Estimated by a model fitted to DFT

At the ML-predicted HSE06 level, F_O bound to a nearest-neighbour O vacancy, q = +1 in SrTiO3 in I4/mcm (tetragonal) shows a diffusion barrier of 1.87 eV. At the ML-predicted r2SCAN level, Cr_Si–V_Si pair with charge 0 in SiC (4H) shows a long-range migration barrier of 4.96 eV. According to ML-predicted r2SCAN, Zr_i carrying total charge +4 in zinc-blende AlAs has a migration enthalpy of 2.07 eV. At the ML-estimated r2SCAN level, migration of interstitial Mn in ZrO2 in P21/c (monoclinic, charge 0) shows an energy barrier for diffusion (excluding formation) of 2.48 eV. According to ML-predicted r2SCAN, the +4 state of the Zr interstitial in Si3N4 in P63/m (β-phase) has a diffusion barrier of 0.62 eV. According to surrogate r2SCAN, Re atom at an interstitial site carrying total charge +2 in α-Al2O3 has a migration energy of 3.47 eV. According to estimated r2SCAN, I on Si moving with a neighbouring V_Si in fluorite-type CoSi2 has a kinetic barrier to long-range diffusion of 2.09 eV. At the ML-predicted r2SCAN level, Au_int in charge state -1 in Cu2O (cuprite) shows a migration energy of 0.5 eV. According to surrogate r2SCAN, the 0 state of mobile interstitial Fe in GeO2 (α-quartz) has a rate-limiting migration barrier of 0.39 eV. According to ML-predicted r2SCAN, F on interstitial sites with charge -1 in ZnS in F-43m (zinc-blende) has a migration barrier of 1.2 eV.